Machine-learning estimates for known or invented materials.

At the ML-r²SCAN level, hexagonal Cu3Si (10-10) (P63/mmc, No. 194) shows a WF of 4.72 eV.
According to ML-r²SCAN, EuCo2Si2 (I4/mmm) has a plasma frequency ωp of 3.28 eV.
At the ML-r²SCAN level, monoclinic Sn(TeO3)2 (011) (P21/c, No. 14) shows a surface energy of 0.63 J m-2.
At the ML-r²SCAN level, monoclinic Co4NiRh2Ca2 (C2/m, No. 12) shows a plasma frequency ωp of 3.51 eV.
According to ML-r²SCAN, amorphous Y0.4Si0.35La0.25Ox (remark: a learned potential made the glass) has a form. energy of -3.47 eV per atom.
According to ML-r²SCAN, tetragonal Fe2B (411) (I4/mcm, No. 140) has an energy of chlorine adsorption with the regularized-restored SCAN (r²SCAN) functional of -1.71 eV.
At the ML model of a learned potential level, amorphous Si0.75Ti0.21Sr0.04Ox shows a ρ_mass of 2.47 g/cm^3.
According to ML-r²SCAN, orthorhombic Zr7Al6Fe4Ge10 (Pbam, No. 55) has a bulk modulus B of 125 GPa.
According to ML-r²SCAN+rVV10, Ru(0001) on top of Ni2Si(100) (remark: this method failed a lab check) has an ideal work of separation (W_sep) of 4.47 J m-2.
At the ML-r²SCAN level, Sr and Y on each other's sites in Sr6YRh(BO3)6 (R-3) (charge: 0) shows an E_f (close antisite pair) of 0.86 eV.
According to ML-r²SCAN, cubic Ba4SrTe3O12 (Im-3m, No. 229) has a heat of formation of -2.20 eV per atom.
According to ML-r²SCAN, monoclinic GeS (C2/m, No. 12) has a mh of 0.44 m₀.
According to ML-r²SCAN, the a-SiO2/a-HfO2 interface with Ge–Pa oxide interlayer (cation ratio 75:25) (remark: a learned potential made the glass; this method failed a lab check; the HfO2 is largely crystalline) has a shift in threshold voltage of -0.129 V.
According to ML-r²SCAN, the (310) surface of Sc6Fe2Ga (Immm) has a WF of 3.27 eV.
According to ML-r²SCAN+rVV10, amorphous Ta-Nb-O-N (cation ratio Ta:Nb = 82:18, N/(N+O) = 0.18) (remark: a learned potential made the glass) has a Young's modulus of elasticity of 109 GPa.
According to ML-r²SCAN+rVV10 with HSE06 band edges, the Bi4Se3(0001)/InF3(0001) interface (remark: this method failed a lab check) has a ΦBn of 0.97 eV.